| Compound | Space group | System | Functional | Remark | Result |
|---|---|---|---|---|---|
| ZnMgSe2 | P3m1 | Al(Zn) center, at the allowed chemical potentials that minimize its formation energy | ML-r²SCAN+rVV10 with HSE06 band edges | further charges may be stable | formation energy with Fermi level in mid gap -0.4 eV |
| interface of InAlAs (In fraction 0.125) with GaAsP (P fraction 0.375), pseudomorphic on GaAs(001) | - | - | ML-HSE06 + spin-orbit coupling | this method failed a lab check | hole barrier from the first layer into the second -0.3 eV |
| crystalline Re3W on an a-ZrO2 substrate, with 4.5 O/nm² at the interface | - | - | ML-r²SCAN | a learned potential made the glass; this method failed a lab check | effective work function 4.5 eV |
| P6/mmm ZrB2(0001) on Fm-3m Li2Te(110) | - | - | ML-r²SCAN+rVV10 with HSE06 band edges | this method failed a lab check | electron barrier 0.7 eV |
| C15H10N4 | P-1 | - | ML-r²SCAN | - | static dielectric constant 4.2 |
| 1L antimonene on a Sc(10-10) electrode | - | - | ML-r²SCAN+rVV10 with HSE06 band edges | this method failed a lab check | electron barrier 1.3 eV |
| Na2CsPO4 | P2_1/c | - | ML-r²SCAN | - | static dielectric constant 7 |
| glassy Fe0.48Ni0.46Cu0.06 | - | - | ML-r²SCAN | a learned potential made the glass | formation energy 0.1 eV/atom |
| TiH2 on InAs(110) | - | - | ML-r²SCAN with HSE06 band edges | this method failed a lab check | electron barrier -0.5 eV |
| InLa3O6 | R-3 | - | ML-r²SCAN, quasi-harmonic to first order | - | mean linear thermal expansion at 300 K by r2SCAN 7 10⁻⁶/K |
| AlRu3Ti4 | Pmmm | Ru interstitial migration, path: the easiest | ML-r²SCAN on a learned potential's paths | - | migration barrier 0.7 eV |
| Fm-3m Ag(111) on C2/c Nb2O5(100) | - | - | ML-r²SCAN+rVV10 with HSE06 band edges | this method failed a lab check | electron barrier 0.1 eV |
| 1L antimonene on a TiC(100) electrode | - | - | ML-r²SCAN+rVV10 | - | unrelaxed work of separation 0.6 J/m² |
| FeGe on 6H-SiC(0001) | - | - | ML-r²SCAN | - | interface energy 2.2 J/m² |
| Sr9Te3Se2S4 | Immm | - | ML-r²SCAN+rVV10 | - | predicted band gap 2.2 eV |
| amorphous Al87Si8B5 oxide | - | - | ML-r²SCAN | a learned potential made the glass | static dielectric constant 8 |
| ScCo12Si7Ir2 | Pnma | - | ML-r²SCAN | - | predicted band gap 0.0 eV |
| Hf2Ni on top of GaN(000-1) | - | - | ML-r²SCAN with HSE06 band edges | this method failed a lab check | electron barrier 0.5 eV |
| (Na2H6)Br2·2H2O | P2_1/c | - | ML-r²SCAN+rVV10 | - | hole mass 6 m_e |
| Si0.66P0.34O2.17 glass | - | - | ML-r²SCAN+rVV10 | a learned potential made the glass | Young's modulus 60 GPa |
| Hf2Si on top of ZnO(0001) | - | - | ML-r²SCAN | - | interface energy -4.4 J/m² |
| SnCu2Li | Pmmn | - | ML-r²SCAN | - | predicted band gap 0.0 eV |
| Ag2GeTe2S | Cmc2_1 | Sb(Te) center | ML-HSE06 | further charges may be stable | transition level above valence band (0/-1) 0.3 eV |
| Ag3NbSe4 | I-43m | (100) surface, from the bulk band edges | ML-HSE06 | - | ionization potential 5.4 eV |